Estimates for ideal, clean interfaces

Formula & Theory & Remark & Work of separation [J/m²] \\
\hline
Pm-3m Ni3Ge(100) on P63/mmc Ti(0001) & ML-estimated r²SCAN+rVV10 & - & 6 \\
body-centered tetragonal In(001) on β-WP2(111) & ML-estimated r²SCAN+rVV10 & - & 1.7 \\
hexagonal Sc5Si3(0001) on rhombohedral NaErS2(0001) & ML-estimated r²SCAN+rVV10 & this method failed a lab check: work of separation & 1.6 \\
cubic FeNi3(100) on tetragonal YSi2(001) & ML-estimated r²SCAN+rVV10 & - & 4.1 \\
R-3m Y2C(10-14) on Pm-3m TbHg(100) & ML-estimated r²SCAN+rVV10 & - & 2.4 \\
CsCl-type HoHg(100) on tetragonal MnIr(110) & ML-estimated r²SCAN+rVV10 & - & 3.5 \\
Fm-3m PbS(111) on Pm-3m BaZrO3(100) & ML-estimated r²SCAN+rVV10 & - & 0.8 \\
P63/mmc Be(0001) on Fm-3m K2S(111) & ML-estimated r²SCAN+rVV10 & this method failed a lab check: work of separation & 0.4 \\
rhombohedral KSmS2(10-14) on cubic AlAs(110) & ML-estimated r²SCAN+rVV10 & - & 0.7 \\
cubic RhSi(111) on cubic PtAl(111) & ML-estimated r²SCAN+rVV10 & - & 4.4 \\
I4/mmm Gd2BiO2(101) on C2/m Ga4GeO8(001) & ML-estimated r²SCAN+rVV10 & this method failed a lab check: work of separation & 1.6 \\
cubic ScAl3(110) on orthorhombic Co2Si(101) & ML-estimated r²SCAN+rVV10 & - & 3.9 \\
K(110) deposited on CaF2(111) (fluorite structure) & ML-estimated r²SCAN+rVV10 & this method failed a lab check: a work of adhesion's change between two substrates & 0.3 \\
orthorhombic Ti3B4(001) on orthorhombic Ni3B(010) & ML-estimated r²SCAN+rVV10 & - & 5.1 \\
Pm-3m TmTl(110) on P4/mmm PdHg(101) & ML-estimated r²SCAN+rVV10 & - & 2.2 \\
Mg(0001) on B-ended Ta2B(001) (CuAl2 structure) & ML-estimated r²SCAN+rVV10 & this method has passed no lab check, and failed one on pairs that react & 2.4 \\
tetragonal Zr3Si(100) on cubic ZnAl2O4(100) & ML-estimated r²SCAN+rVV10 & this method failed a lab check: work of separation & 3.5 \\
orthorhombic Zr3AlN(021) on δ-ZnCl2(010) & ML-estimated r²SCAN+rVV10 & this method failed a lab check: work of separation & 2 \\
β-YSF(10-10) on cubic Cu3TaSe4(110) & ML-estimated r²SCAN+rVV10 & - & 0.5 \\
hexagonal YCu5(0001) on hexagonal AuSn(0001) & ML-estimated r²SCAN+rVV10 & - & 2.8 \\
Im-3m Li(100) on Cmcm ScSi(111) & ML-estimated r²SCAN+rVV10 & - & 1.4 \\
Be(0001) deposited on Ta-terminated Ta2N(10−11) (ε-Fe2N structure) & ML-estimated r²SCAN+rVV10 & this method has passed no lab check, and failed one on pairs that react & 3.9 \\
rutile IrO2(110) on cubic CoSi(110) & ML-estimated r²SCAN+rVV10 & - & 3 \\
rhombohedral Ni3Se2(10-11) on hexagonal Co(0001) & ML-estimated r²SCAN+rVV10 & - & 2.3 \\